Surrogate-model predictions

* α-Al2O3, Ga on Al's site next to Li on Al's site: ML-predicted HSE06 (remark: shallow levels aren't counted) (+1/0) level measured from the valence band maximum 0.76 eV
* LaAlO3 (space group R-3c), Mn atom at an interstitial site carrying total charge +3, rhombohedral: ML-predicted r2SCAN migration barrier 1.43 eV
* 4H-SiC, B_C-Sr_Si complex: ML-estimated HSE06 (remark: shallow levels aren't counted) thermodynamic +3/+1 level above the valence band 0.05 eV
* zinc-blende GaAs, nearest-neighbor pair of a P_Ga substitution and an Ag_Ga substitution: ML-estimated HSE06 fixed-charge binding energy (q = 0) 1.25 eV
* α-quartz SiO2, B_Si-Li_Si pair: ML-HSE06 fixed-charge binding energy (q = -1) 1.86 eV
* bixbyite In2O3, Na on In's site next to interstitial F: estimated HSE06 (remark: shallow levels aren't counted) transition level above valence band (0/-1) 0.96 eV
* monoclinic HfO2, Hf occupying one O site immediately neighbouring the K_Hf substitutional defect: surrogate HSE06 (remark: shallow levels aren't counted) +1/-1 level relative to the VBM 3.8 eV
* beta-Si3N4 (space group P63/m), O atom occupying a N site next to a Sr_Si substitution: ML-predicted HSE06 binding energy (positive if they attract) (Fermi level at the conduction band's bottom) -0.97 eV